Properties predicted by machine learning for possibly hypothetical materials.

Q: What does ML-HSE give for As₆Pb₄ClO₁₂F (space group Pm)?
A: The ion-clamped dielectric constant is 3.96.

Q: What does ML-r²SCAN give for NiPd4AlP (space group P4/m)?
A: The estimated bandgap is 0.00 eV.

Q: What does ML-r2SCAN+rVV10 with HSE06 band edges give for monolayer GeS on Fe(110) (remark: this method failed a lab check)?
A: The n-type barrier height is 1.09 eV.

Q: What does ML-r2SCAN with HSE06's shift give for amorphous Te-La-Al-O (cation ratio Te:La:Al = 78:18:4) (remark: a learned potential made the glass; this method failed a lab check)?
A: The estimated band gap energy by the Tauc method is 3.71 eV.

Task: estimate the ML-r2SCAN+rVV10 result for RhSiTe₃ (space group R3̄).
Answer: G-modulus 20.8 GPa

Task: estimate the ML-r²SCAN result for Ba₃Lu₂RhO₉ (space group P3̄m1).
Answer: plasma frequency 0.93 eV

Q: What does ML-r2SCAN with HSE06 band edges give for Zr replacing Y in YN (space group P6₃mc) (remark: further charges may be stable)?
A: The ε(0/-1) − Ev is 2.94 eV.

Task: estimate the ML-r2SCAN+U+rVV10 result for Ra₂Mn₂NiF₁₃ (space group I4/mmm).
Answer: G-modulus 25.4 GPa

Q: What does ML-r2SCAN+rVV10 give for CsLiCuBr₄ (space group P2₁/m)?
A: The CBM effective mass is 4.6 m₀.

Task: estimate the ML-r2SCAN with HSE06 band edges result for a VRh₃ contact to AlGaN₂ (101̄0) (remark: this method failed a lab check).
Answer: n-type barrier height 2.01 eV

Task: estimate the ML-r²SCAN result for InEuAlO₄ (space group I4mm).
Answer: incompressibility 171 GPa

Task: estimate the ML-r²SCAN result for Ni₂Pd₇Sb (space group P4/nmm).
Answer: plasma frequency 3.96 eV

Q: What does ML-r2SCAN+rVV10 give for two-layer HfSeS₄ (remark: this method failed a lab check)?
A: The work of separation is 0.264 J/m2.

Task: estimate the ML-r²SCAN result for a Ta₅Sb₄ contact to Si (111), with Ti segregation.
Answer: interfacial energy σ 0.62 J/m2

Task: estimate the ML-r2SCAN+rVV10 with HSE06 band edges result for In on Zn's site in AgZnGaTe3 (space group Cm) (remark: further charges may be stable).
Answer: ε(+1/0) − Ev 0.94 eV

Task: estimate the ML-HSE result for Tm₃GaO₆ (space group Cmc2₁) (remark: 4f levels left out).
Answer: estimated bandgap 5.39 eV

Task: estimate the ML-r²SCAN result for K3Ta2S11 (space group P-1).
Answer: isotopically pure average lattice thermal conductivity at 300 K (r2SCAN, BTE) 0.52 W/(m K)

Task: estimate the ML-r2SCAN+rVV10 result for Cs₁₅Ba₃Ta₃AlP₁₃ (space group P2₁/m).
Answer: CBM effective mass 1.37 m₀

Q: What does ML-r²SCAN give for the (111) surface of VNi₄Zn (space group C2/m)?
A: The work function Φ is 4.53 eV.

Q: What does ML-HSE06 with spin–orbit coupling give for In0.5625Ga0.4375P/In0.0625Al0.375Ga0.5625As on InP(001) (remark: this method failed a lab check)?
A: The conduction-band offset (In₀.₀₆₂₅Al₀.₃₇₅Ga₀.₅₆₂₅As minus In₀.₅₆₂₅Ga₀.₄₃₇₅P) is 0.08 eV.

Task: estimate the ML-r2SCAN+rVV10 result for Ti (0001) deposited on B-ended Ta₂B (001) (CuAl2 type) (remark: this method failed a lab check).
Answer: work of separation 5.36 J/m2

Task: estimate the ML-r²SCAN result for Sr₃Mg₃Nb₂F₂₂ (space group Cm) (temperature: 300 K).
Answer: isotopically pure κph 0.90 W/(m K)

Q: What does ML-r²SCAN give for the (110) surface of Ho₂SeO₆ (space group P4₂/mnm)?
A: The E_surf is 0.96 J/m2.

Q: What does ML-r2SCAN and r2SCAN+rVV10 give for BiIN₃Cl₃O₁₂ (space group Imm2)?
A: The ion-clamped dielectric constant is 3.50.